Estimates for ideal, clean interfaces

## P42/mnm MoO2(101)/Cmcm Nb2B3(010)
ML-r²SCAN+rVV10 results
work of separation: 3.52 J/m²

## Pm-3m Ni3Si(100)/I4/mmm Ba2PbO4(001)
ML-r²SCAN+rVV10 results
remark: this method failed a lab check: work of separation
work of separation: 1.88 J/m²

## I4/mmm ZrAl3(001) on Pm-3m YAg(100)
ML-r²SCAN+rVV10 results
work of separation: 2.7 J/m²

## P63/mmc Hf(0001) on Cmmm Ta5B6(010)
ML-r²SCAN+rVV10 results
work of separation: 5.55 J/m²

## P6/mmm LaZn5(0001)/P63/mcm Ta5N6(0001)
ML-r²SCAN+rVV10 results
work of separation: 3.01 J/m²

## Fd-3m Ti2C(100) on I4/mcm SrS2(112)
ML-r²SCAN+rVV10 results
remark: this method failed a lab check: work of separation
work of separation: 2.74 J/m²

## α-cristobalite-structured SiO2(001)/NiAl(110) interface
ML-r²SCAN+rVV10 results
remark: this method failed a lab check: a work of adhesion's change between two substrates
work of separation: 2.02 J/m²

## P21/c Pd7Se2(001)/P63/mcm Zr5Si3(10-10)
ML-r²SCAN+rVV10 results
work of separation: 4 J/m²